compound  symmetry  theory  remark  result
VTiSb  #139  ML-r2SCAN+rVV10  -  cohesive energy with SOC 4.61 eV per atom
Fe2TaAl  P4/mmm  ML-r2SCAN meta-GGA  -  absorptive part ε_2 of the complex permittivity for 633 nm light 25.4
V₁₃O₁₄  #2  ML-r2SCAN meta-GGA  -  interband ε_2 at 1 eV 3.95
Ba3Pb2O3  P4/nmm  ML-r2SCAN+rVV10  -  interband ε_2 at 1.25 eV 3.31
Zr2Rh4Fe2B  I4/mmm  ML-r2SCAN meta-GGA  -  R at λ = 650 nm 54.9 %
Ba2Pr3Si7  P-62m  ML-r2SCAN meta-GGA  -  elastic stiffness C44 37.9 GPa
PdSrSb  #187  ML-r2SCAN meta-GGA  -  interband ε_2 at 3 eV 6.17
Sr2CoSbO6  C2/m  ML-r2SCAN+U shifted to the HSE06 gap  -  energy at which direct absorption first reaches 1 per micrometre 2.97 eV
Sc20Mn5Zn9Fe6  Pc  ML-r2SCAN meta-GGA  -  heat of formation with spin-orbit effects included -0.18 eV per atom
yttrium zirconium niobium oxide glass (Y₀.₄₇Zr₀.₃₆Nb₀.₁₇O₁.₈₅)  -  ML-r2SCAN+rVV10  a learned potential made the glass  mean bond length 2.198 Å
CaGeSiO5  C2/c  ML-HSE06 hybrid DFT  -  predicted smallest direct gap including spin–orbit coupling (SOC) 5.87 eV
Fe5Pd3  I-4m2  ML-r2SCAN meta-GGA  -  elastic stiffness C11 208 GPa
Rb2Ta2P2S11  P21/m  ML-r2SCAN+rVV10  -  θ_D 168 K
Ga₃Rh₂Ca₃  #63  ML-r2SCAN meta-GGA  -  lowest unscreened intraband plasma energy over electric-field directions 1.98 eV
Cr₄NbMg  #216  ML-r2SCAN meta-GGA  -  √⟨v_F²⟩ 3.53 ×10⁵ m/s
AuMnZrP  #38  ML-r2SCAN+rVV10  -  maximum atomic magnetic moment μ_max 3.62 μ_B
lithiophosphate-structured Li₃PO₄(110) with a TiN(001) overlayer  -  ML-r2SCAN+rVV10  this method failed a lab check  θ_c 127 °
Pt₃AgScMg  #164  ML-r2SCAN meta-GGA  -  unscreened Drude plasma frequency ħω_p 5.45 eV
RhCuHf₆  #65  ML-r2SCAN meta-GGA  -  interband ε_2 at 1 eV 44.3
Mo₂KRb₃O₈  #164  ML-r2SCAN meta-GGA  -  B 27 GPa
Al₆ZnNa₂O₁₁  #15  ML-r2SCAN meta-GGA  -  predicted change in band gap per unit volumetric strain -6.76 eV
SnIn₃Zn₄Ca₂  #115  ML-r2SCAN meta-GGA  -  ε_1 at 633 nm -0.8
Al₅ZnPt₆  #65  ML-r2SCAN meta-GGA  -  interband ε_2 at 0.5 eV 40.2
Ta₂ScO₆  #12  ML-r2SCAN meta-GGA  -  elastic stiffness C44 91.9 GPa